ML estimates for known or invented materials:

## Mg2NbN3 [#15]
ML-hybrid DFT (HSE06) results
electronic part of the relative permittivity (εel): 6.06

## orthorhombic Si2N2O(110) on a fcc Al(100) substrate
ML-r2SCAN+rVV10 results
remark: this method failed a lab check
ideal work of separation: 1.66 J/m^2

## YbInRe6O24 [#176]
ML-DFT (r2SCAN) results
average electron effective mass: 48 m_e

## MgSr3Se4 [#121], v_Mg center
ML-hybrid DFT (HSE06) results
remark: further charges may be stable
(1−/0) thermodynamic transition level above the valence band edge: 1.16 eV

## La2AsSe [#63]
ML-DFT (r2SCAN) results
unscreened plasma frequency: 3.50 eV

## CsAu(SO4)2 (110) [#14]
ML-DFT (r2SCAN) results
E_vac − E_VBM: 7.54 eV

## CaGe4O9 [#150]
ML-hybrid DFT (HSE06) results
remark: without LO-TO splitting
top zone-centre optical mode: 927 cm⁻¹

## a-B26.4Si16.2O28.7N28.7
ML-r2SCAN+rVV10 results
remark: a learned potential made the glass
formation energy: -1.75 eV/atom

## La3BiO4Cl4 [#38]
ML-DFT (r2SCAN) results
hole eff. mass: 2.63 m_e

## Zr6Ta2O17 [Ima2]
ML-DFT (r2SCAN) results
shear modulus: 90 GPa

## Rb2InGaTe2Se2 [#7]
ML-DFT (r2SCAN) results
direction-averaged phonon thermal conductivity of the isotopically pure crystal at 300 K from the Boltzmann transport equation with r2SCAN: 0.44 W/mK

## Ca4Al2Sb2Se3 [C2/m], Ga on Ca's site
ML-DD-RSH-CAM results
remark: further charges may be stable
(1−/0) thermodynamic transition level above the valence band edge: 0.68 eV

## a-Ta19.1Y6.9Hf5.3O68.7
ML-DFT (r2SCAN) results
remark: a learned potential made the glass
static relative permittivity: 18.9

## ZrPdSc2 [P4/mmm], (111) surface
ML-RPBE results
CO adsorption energy using the revised PBE functional of Hammer, Hansen and Nørskov: -2.65 eV

## amorphous Ga0.6P0.4O1.7 on monolayer WS2
ML-r2SCAN with hybrid band edges results
remark: a learned potential made the glass; this method failed a lab check
conduction band offset (barrier for electrons): 0.85 eV

## TiPN3 [C2/c]
ML-DFT (r2SCAN) results
static k value: 41.9